Estimates, from a fitted model

For each compound: ML-estimated coefficient of thermal conductivity [W/(m K)]; ML-estimated bulk modulus [GPa]
MnGeSe3: 2.8 38
LiCe₀.₅Lu₀.₅F₄: 2.5 77
LaBiTe₂O: 1.2 47
CuBiS₀.₄Te₀.₆Cl₂ (space group No. 63): 0.64 40
EuP₁₂Rh₄: 7.1 150
Tb₅AgO₈: 2.0 140
Mg₂.₈₂Zn₀.₁₈As₂ (space group No. 164): 2.4 53
AgSe₂: 5.9 56
SrFBaCrS₃: 1.1 52
EuWO3: 4.4 170
Al5In3O12 (space group Ia-3d): 8 200
K6Yb2Mg3 (space group C2/c): 11 9
Zr₀.₇₇Gd₀.₂₃O₁.₉₂₆: 2.1 170
Er3As2: 5.5 80
KGd(SO₄)₂: 2.6 54
MoN₂: 56 330